* R3c BiAlO3(11-20) on F-43m CdTe(110): ML-r²SCAN+rVV10 with HSE06 band edges valence offset (film less substrate) -2.06 eV
* Fm$\bar{3}$m LaN(100) grown on F$\bar{4}$3m AlSb(110): ML-r²SCAN+rVV10 with HSE06 band edges valence offset (film less substrate) -0.72 eV
* I4/mcm Ba$_3$SiO$_5$(001) grown on Pnma NdGaO$_3$(100): ML-r²SCAN+rVV10 with HSE06 band edges (remark: 4f levels left out) valence offset (film less substrate) 2.03 eV
* Fddd SrN6(001) on Fm-3m Mg2Sn(111): ML-r²SCAN+rVV10 with HSE06 band edges valence offset (film less substrate) -4.01 eV
* F$\bar{4}$3m AlSb(110) grown on I4/mmm K$_2$MgH$_4$(001): ML-r²SCAN+rVV10 with HSE06 band edges valence offset (film less substrate) 0.96 eV
* Fm$\bar{3}$m LiCl(100) grown on P3$_1$21 Te(10$\bar{1}$0): ML-r²SCAN+rVV10 with HSE06 band edges valence offset (film less substrate) -3.26 eV
* R-3c CaCO3(10-14) on Fm-3m KF(100): ML-r²SCAN+rVV10 with HSE06 band edges valence offset (film less substrate) 1.97 eV
* P4mm BaTiO$_3$(100) grown on P4$_2$/mnm SnO$_2$(100): ML-r²SCAN+rVV10 with HSE06 band edges valence offset (film less substrate) 0.86 eV
* P$\bar{6}$m2 GaSe(0001) grown on Pnma CaSnO$_3$(010): ML-r²SCAN+rVV10 with HSE06 band edges valence offset (film less substrate) 1.52 eV
* I41/amd TiO2(112) on P4/nmm Ba2OTe(001): ML-r²SCAN+rVV10 with HSE06 band edges valence offset (film less substrate) -3.26 eV
* P$\bar{3}$m1 MgBr$_2$(0001) grown on Cmcm Ta$_3$N$_5$(001): ML-r²SCAN+rVV10 with HSE06 band edges valence offset (film less substrate) -3.14 eV
* P$\bar{3}$1m PbSb$_2$O$_6$(10$\bar{1}$2) grown on P$\bar{3}$m1 BaMg$_2$As$_2$(0001): ML-r²SCAN+rVV10 with HSE06 band edges valence offset (film less substrate) -2.04 eV